ML-r²SCAN+rVV10 gives C6H18Si2Se in C2/c an E_form of -0.21 eV/atom.

ML-PBE0 predicts that ScNaGe2O6 in R-3 has an electronic part of the relative permittivity (εel) of 2.99.

ML-r²SCAN+U gives the point defect Vac(O)^{0} in Cr2MgO4 in Ima2 (O-rich limit) a ΔEf of 5.61 eV.

ML-DFT-r2SCAN gives a (105) slab of Pd2SrAs2 in I4/mmm a surface energy γ of 0.72 J/m².

ML-r²SCAN+rVV10 with HSE06 band edges gives a Ce(001) coating on rutile-type GeO2(100) an Ec − EF at the interface of -0.02 eV.

ML-r²SCAN+U gives Co8BaCd15Se8O48 in F-43m a modulus of elasticity in shear of 43.8 GPa.

ML-DFT-r2SCAN gives CsTlPbF6 in P63 an effective mass of holes of 6.0 m_e.

ML-r²SCAN+rVV10 gives ordered VSe0.5S2.5 in P-1 a predicted E_gap of 0.11 eV.